These calculated values have been blurred a little, so none is exact

formula; symmetry; case; functional; remark; result
wurtzite GaN; -; As occupying one N site directly beside one B atom in place of a host Ga atom; approximate HSE06; -; E_B (neutral) 0.39 eV
ferroelectric orthorhombic HfO2; -; Si at a Hf site next to a Ta atom occupying a Hf site; approximate HSE06; "some electrons of Si_Hf–Ta_Hf(-4) may be the host's own; the host may rearrange around Si_Hf–Ta_Hf(-4)"; -2/-4 charge-state transition energy above the VBM 5.45 eV
molybdenite (MoS2); P63/mmc; Cl on S's site next to Ta on Mo's site; approximate HSE06; -; pair binding energy at total charge -1 0.31 eV
Ta; Im-3m; H atom at an interstitial site, bcc; approximate r2SCAN; -; migration barrier (in all three dimensions) 0.2 eV